- film of tetragonal YSi2(001) on Nb2O5(100): ML-r2SCAN+rVV10 with HSE06 band edges (remark: this method failed a lab check) barrier height ΦBp 3.89 eV
- P63/mmc Mg(0001) on P-3m1 Ba3MgNb2O9(0001): ML-r2SCAN+rVV10 with HSE06 band edges (remark: this method failed a lab check) barrier height ΦBp 3.81 eV
- film of TaSi2(10-10) on Na3OCl(110): ML-r2SCAN+rVV10 with HSE06 band edges (remark: this method failed a lab check) barrier height ΦBp 3.31 eV
- film of Pd(100) on rhombohedral Al2O3(11-23): ML-r2SCAN+rVV10 with HSE06 band edges (remark: this method failed a lab check) barrier height ΦBp 3.23 eV
- film of Au(111) on tetragonal BaTiO3(110): ML-r2SCAN+rVV10 with HSE06 band edges (remark: this method failed a lab check) barrier height ΦBp 2.70 eV
- film of Mo3Al2C(100) on Ba2OTe(001): ML-r2SCAN+rVV10 with HSE06 band edges (remark: this method failed a lab check) barrier height ΦBp 2.02 eV
- film of Cu(111) on PtS2(0001): ML-r2SCAN+rVV10 with HSE06 band edges (remark: this method failed a lab check) barrier height ΦBp 0.62 eV
- film of FeNi3(111) on CaO(100): ML-r2SCAN+rVV10 with HSE06 band edges (remark: this method failed a lab check) barrier height ΦBp 2.92 eV
- film of Co2B(211) on NaScO2(0001): ML-r2SCAN+rVV10 with HSE06 band edges (remark: this method failed a lab check) barrier height ΦBp 0.92 eV
- film of Ir2Si(010) on V2Se9(110): ML-r2SCAN+rVV10 with HSE06 band edges (remark: this method failed a lab check) barrier height ΦBp 0.61 eV
- film of TiN(100) on Sc2S3(001): ML-r2SCAN+rVV10 with HSE06 band edges (remark: this method failed a lab check) barrier height ΦBp 1.72 eV
- film of SrPd2(110) on MgAl2O4(110): ML-r2SCAN+rVV10 with HSE06 band edges (remark: this method failed a lab check) barrier height ΦBp 4.22 eV
- film of CaAg(001) on Li2S(111): ML-r2SCAN+rVV10 with HSE06 band edges (remark: this method failed a lab check) barrier height ΦBp 3.39 eV
- film of hexagonal Co(0001) on SrAu2O4(100): ML-r2SCAN+rVV10 with HSE06 band edges (remark: this method failed a lab check) barrier height ΦBp 1.87 eV
- film of CaTi2O4(001) on rhombohedral MoS2(0001): ML-r2SCAN+rVV10 with HSE06 band edges (remark: this method failed a lab check) barrier height ΦBp 0.97 eV
- film of TiN(100) on Si3Ge(112) [diamond structure (110)]: ML-r2SCAN+rVV10 with HSE06 band edges (remark: this method failed a lab check) barrier height ΦBp 0.09 eV
- film of Cr(110) on AlN(10-10): ML-r2SCAN+rVV10 with HSE06 band edges (remark: this method failed a lab check) barrier height ΦBp 3.06 eV
- film of PrHg(100) on KN3(112): ML-r2SCAN+rVV10 with HSE06 band edges (remark: this method failed a lab check; 4f levels left out) barrier height ΦBp 4.69 eV
- film of AlB2-type YSi2(10-10) on Ag2SiS3(001): ML-r2SCAN+rVV10 with HSE06 band edges (remark: this method failed a lab check) barrier height ΦBp 1.31 eV
- film of TiAl3(101) on ZnAl2O4(100), coincidence cell 3: ML-r2SCAN+rVV10 with HSE06 band edges (remark: this method failed a lab check) barrier height ΦBp 3.96 eV
- film of Be(0001) on SrTiN2(001): ML-r2SCAN+rVV10 with HSE06 band edges (remark: this method failed a lab check) barrier height ΦBp 0.22 eV
- film of Zr5Al3C(10-10) on YOF(0001): ML-r2SCAN+rVV10 with HSE06 band edges (remark: this method failed a lab check) barrier height ΦBp 4.47 eV
- film of Hf(0001) on YCrO3(110): ML-r2SCAN+rVV10 with HSE06 band edges (remark: this method failed a lab check) barrier height ΦBp 2.99 eV
- Pm-3m ScPd3(110) on Pa-3 MgTe2(100): ML-r2SCAN+rVV10 with HSE06 band edges (remark: this method failed a lab check) barrier height ΦBp 0.71 eV